Machine-learning estimates for real and hypothetical materials (not simulated directly):

Crystal  Space group  Case  Method  Remark  Result
single-layer SnSe2 on a graphite electrode  -  -  ML-r2SCAN+rVV10 with HSE06 band edges  this method failed a lab check  electron injection barrier 0.19 eV
BaH3IO6·6H2O  Pc  -  ML-r2SCAN+rVV10  -  enthalpy of formation -1.16 eV per atom
Cu3Au(111) on Nb2O5(100) (B-type pentoxide structure)  -  -  ML-r2SCAN+rVV10 with HSE06 band edges  -  electron injection barrier 0.33 eV
Cs3Au3Mn4  P-3m1  -  ML-DFT (LDA)  -  predicted energy gap 0.00 eV
LaScO3  Pnma  -  ML-DFT-HSE06  -  electronic part of the relative permittivity (ε_el) 4.29
Al27BiP26  F-43m  -  ML-DFT-r2SCAN  -  isotopically pure average lattice thermal conductivity at 300 K (r2SCAN, BTE) 41 W m⁻¹ K⁻¹
Sn2O(SeO3)  C2/m  -  ML-r2SCAN and r2SCAN+rVV10  -  static relative permittivity 14.5
amorphous Si58Al37Cu5 oxide  -  -  ML-r2SCAN+rVV10  a learned potential made the glass  mass density ρ_m 2.55 g/cm3
La4Mg3Fe  P4/mmm  -  ML-DFT-r2SCAN  -  free-carrier plasma frequency 2.83 eV
Sr2CdIn3  Cm  neutral In vacancy (VIn), In-rich limit  ML-DFT-r2SCAN  -  defect formation energy 1.29 eV
MnPo2  Pa-3  -  ML-r2SCAN+rVV10  -  enthalpy of formation -0.17 eV per atom
Zr2FePtSn2  I-42d  -  ML-DFT-r2SCAN  -  static relative permittivity 29.4